| compound | symmetry | theory | result |
|---|---|---|---|
| LaMoZn10 | No. 47 | ML-DFT (r2SCAN) | plasma frequency 3.44 eV |
| Ba3Ca12Mg11Sn2Sr4 | No. 38 | ML-DFT (r2SCAN) | plasma frequency 1.90 eV |
| CNSn2V6 | No. 123 | ML-DFT (r2SCAN) | plasma frequency 2.14 eV |
| ReVW2 | No. 35 | ML-DFT (r2SCAN) | plasma frequency 5.51 eV |
| Ca10Y5Ta2Ti3 | P-3m1 | ML-DFT (r2SCAN) | plasma frequency 1.52 eV |
| AlCuMn4Zn4Zr2 | No. 166 | ML-DFT (r2SCAN) | plasma frequency 2.06 eV |
| Cu3La2O2Sr4 | No. 139 | ML-DFT (r2SCAN) | plasma frequency 2.61 eV |
| BP2Zr6 | No. 189 | ML-DFT (r2SCAN) | plasma frequency 2.30 eV |
| In2La3Ni13 | No. 166 | ML-DFT (r2SCAN) | plasma frequency 2.33 eV |
| Al7Ga4Ti3 | No. 12 | ML-DFT (r2SCAN) | plasma frequency 3.18 eV |
| Sb2SnTe3 | No. 156 | ML-DFT (r2SCAN) | plasma frequency 0.98 eV |
| FeGe3Mn3 | No. 63 | ML-DFT (r2SCAN) | plasma frequency 3.13 eV |
| AlMn2Pd5 | No. 123 | ML-DFT (r2SCAN) | plasma frequency 4.33 eV |
| La3OSb2 | No. 62 | ML-DFT (r2SCAN) | plasma frequency 1.65 eV |
| NSc4Si2 | No. 139 | ML-r2SCAN, from the Fermi surface | mean plasma frequency 2.50 eV |
| Ag3La3Pd2 | No. 63 | ML-DFT (r2SCAN) | plasma frequency 2.64 eV |
| Mg4IrAu3 | P4/mmm | ML-DFT (r2SCAN) | plasma frequency 6.58 eV |
| NiTc2U | No. 123 | ML-DFT (r2SCAN) | plasma frequency 4.89 eV |
| Ag10Sc3Sr4Zn5 | No. 64 | ML-DFT (r2SCAN) | plasma frequency 2.82 eV |
| Zn2Si3Mg2 | Immm | ML-DFT (r2SCAN) | plasma frequency 5.80 eV |
| Ac3CSe2 | No. 70 | ML-r2SCAN+rVV10 | plasma frequency 2.95 eV |
| Au3Ga2La9Si4Zn9 | No. 21 | ML-DFT (r2SCAN) | plasma frequency 2.05 eV |
| GaSi2 | No. 123 | ML-DFT (r2SCAN) | plasma frequency 6.02 eV |
| Mn12Si7Y2 | No. 174 | ML-DFT (r2SCAN) | plasma frequency 1.34 eV |
| GdAl4Fe4BOs4 | I-4 | ML-DFT (r2SCAN) | plasma frequency 1.81 eV |
| Rh4SrZr | No. 71 | ML-DFT (r2SCAN) | plasma frequency 3.75 eV |
| Ag3MgSn8Zn12 | No. 44 | ML-DFT (r2SCAN) | plasma frequency 4.46 eV |
| Ba6Fe3Mg2Ni2Rh5 | No. 65 | ML-DFT (r2SCAN) | plasma frequency 1.81 eV |
| RhSiY2 | No. 11 | ML-DFT (r2SCAN) | plasma frequency 2.78 eV |
| RuTi6Tm2 | No. 55 | ML-DFT (r2SCAN) | plasma frequency 1.80 eV |
| NbSi5TiTm | No. 87 | ML-DFT (r2SCAN) | plasma frequency 3.63 eV |
| Ba3Hf2LiNbS12W | No. 129 | ML-r2SCAN+rVV10, from the Fermi surface | mean plasma frequency 1.67 eV |